## BaTiO3/LaScO3 on PrScO3(001)
an ML model of a dielectric-dependent hybrid + SOC results
remark: this method failed a lab check
valence band step from LaScO3 to BaTiO3: 0.34 eV

## β-Al1.25Ga0.75O3/β-Al1.5Ga0.5O3 on β-Ga2O3(001)
an ML model of a dielectric-dependent hybrid + SOC results
remark: this method failed a lab check
valence band step from β-Al1.5Ga0.5O3 to β-Al1.25Ga0.75O3: 0.09 eV

## AgNbO3/AgTaO3 heterostructure (substrate: CaTiO3(001))
an ML model of a dielectric-dependent hybrid + SOC results
remark: this method failed a lab check
valence band step from AgTaO3 to AgNbO3: 0.29 eV

## K0.5Ag0.5TaO3/LaAl0.5Y0.5O3 on KTaO3(001)
an ML model of a dielectric-dependent hybrid + SOC results
remark: this method failed a lab check
valence band step from LaAl0.5Y0.5O3 to K0.5Ag0.5TaO3: 0.26 eV

## BiGaO3/LaGaO3 heterostructure (substrate: SrTiO3(001))
an ML model of a dielectric-dependent hybrid + SOC results
remark: this method failed a lab check
valence band step from LaGaO3 to BiGaO3: 1.07 eV

## CaSnO3/KTaxSb1−xO3 (x = 0.5) heterostructure (substrate: BaHf0.25Ti0.75O3(001))
an ML model of a dielectric-dependent hybrid + SOC results
remark: this method failed a lab check
valence band step from KTa0.5Sb0.5O3 to CaSnO3: -0.30 eV

## β-AlxIn1−xGaO3 (x = 0.5)/β-Al0.25In0.5Ga1.25O3 heterostructure (substrate: β-Al0.5Ga1.5O3(−201))
an ML model of a dielectric-dependent hybrid + SOC results
remark: this method failed a lab check
valence band step from β-Al0.25In0.5Ga1.25O3 to β-Al0.5In0.5GaO3: 0.04 eV

## LaxY1−xScO3 (x = 0.5)/KNbxSb1−xO3 (x = 0.75) heterostructure (substrate: NdScO3(001))
an ML model of a dielectric-dependent hybrid + SOC results
remark: this method failed a lab check
valence band step from KNb0.75Sb0.25O3 to La0.5Y0.5ScO3: 0.03 eV

## SrSnO3/Ba0.5Sr0.5Hf0.75Sn0.25O3 heterostructure (substrate: GdScO3(001))
an ML model of a dielectric-dependent hybrid + SOC results
remark: this method failed a lab check
valence band step from Ba0.5Sr0.5Hf0.75Sn0.25O3 to SrSnO3: -0.15 eV

## PbTiO3/AgNbO3 on BaSnO3(001)
an ML model of a dielectric-dependent hybrid + SOC results
remark: this method failed a lab check
valence band step from AgNbO3 to PbTiO3: 0.28 eV

## La0.5Y0.5ScO3/SrHf0.25Ti0.75O3 on Ba0.5Sr0.5Hf0.25Sn0.75O3(001)
an ML model of a dielectric-dependent hybrid + SOC results
remark: this method failed a lab check
valence band step from SrHf0.25Ti0.75O3 to La0.5Y0.5ScO3: -0.21 eV

## KTaxNb1−xO3 (x = 0.25)/BaxCa1−xZrO3 (x = 0.5) heterostructure (substrate: Ca0.5Pb0.5HfO3(001))
an ML model of a dielectric-dependent hybrid + SOC results
remark: this method failed a lab check
valence band step from Ba0.5Ca0.5ZrO3 to KTa0.25Nb0.75O3: 0.59 eV

## Ba0.5Pb0.5Hf0.75Ge0.25O3/KTaxNb1−xO3 (x = 0.75) heterostructure (substrate: AgTa0.75Nb0.25O3(001))
an ML model of a dielectric-dependent hybrid + SOC results
remark: this method failed a lab check
valence band step from KTa0.75Nb0.25O3 to Ba0.5Pb0.5Hf0.75Ge0.25O3: 0.80 eV

## β-Al0.25In0.5Ga1.25O3/β-Ga2O3 heterostructure (substrate: β-Al0.25Ga1.75O3(010))
an ML model of a dielectric-dependent hybrid + SOC results
remark: this method failed a lab check
valence band step from β-Ga2O3 to β-Al0.25In0.5Ga1.25O3: 0.18 eV

## La0.5Y0.5Sc0.75Lu0.25O3/SrHfxTi1−xO3 (x = 0.25) heterostructure (substrate: PrScO3(001))
an ML model of a dielectric-dependent hybrid + SOC results
remark: this method failed a lab check
valence band step from SrHf0.25Ti0.75O3 to La0.5Y0.5Sc0.75Lu0.25O3: 0.05 eV

## PbSnO3/KNbO3 heterostructure (substrate: BaSn0.25Ti0.75O3(001))
an ML model of a dielectric-dependent hybrid + SOC results
remark: this method failed a lab check
valence band step from KNbO3 to PbSnO3: 0.33 eV